Surrogate-model predictions

Task: estimate the surrogate HSE06 result for In on B's site next to Y on B's site in cubic BN.
Answer: neutral complex dissociation energy -0.1 eV

Task: estimate the estimated HSE06 result for a nearest-neighbor pair of a Ni_i interstitial and an As_C substitution in 4H-SiC.
Answer: binding energy of the pair in charge state 0 0.7 eV

Q: What does ML-estimated HSE06 give for zinc on the lanthanum site paired with a lanthanum atom at an interstitial site in hexagonal La2O3?
A: The neutral-state association energy is 6 eV.

Task: estimate the ML-HSE06 result for Ge substituting for Mo adjacent to Cl at a site normally held by S in 2H-MoS2 (space group P63/mmc).
Answer: binding energy (positive if they attract) (Cl_S(+1) + Ge_Mo(-2) → Cl_S–Ge_Mo(-1)) 1.38 eV